Estimates, from a fitted model

Columns: ML-estimated energy gap [eV]; ML-estimated volume per atom [Å³ per atom]; ML-estimated polycrystalline shear modulus [gigapascals]; ML-estimated Debye temperature [kelvin]; ML-estimated highest phonon frequency [cm⁻¹]
Sn0.02TePb0.98: 0.27, 33.2, 23.4, 170, 33.4
K2.7Sr0.3CdSb2: 0.87, 36.3, 10.9, 177, 190
ScSBr: 3.07, 25.3, 17.9, 240, 357
Tl2MgP2S7: 2.63, 24.7, 12.3, 199, 608
Ti0.3Mg0.7N: 2.47, 11.48, 78, 669, 791
Zn1.6Cd1.4P2: 1.00, 20.2, 29.2, 266, 322
Ba2YZrO6: 4.79, 15.59, 84, 472, 731
NaNdSe2: 2.84, 27.0, 24.0, 239, 177
Ca2MgSb2: 1.12, 29.7, 24.5, 263, 258
Al0.25In1.75SiPbSe6: 1.89, 26.9, 15.6, 179, 480
Zr0.94Ti0.06S3: 1.89, 20.5, 26.3, 301, 538
Cs2SnBr0.3Cl5.7: 4.37, 31.2, 5.6, 131, 316
SrPdW0.94Mo0.06O6: 1.77, 13.63, 42.9, 335, 785
Mg1.7O8PbSr0.3V2: 2.83, 13.06, 40.8, 398, 937
CuIn5CdGaSe11: 1.32, 26.8, 17.7, 198, 253
LaMn0.85Cl0.15PO: 0.85, 18.03, 34.9, 299, 497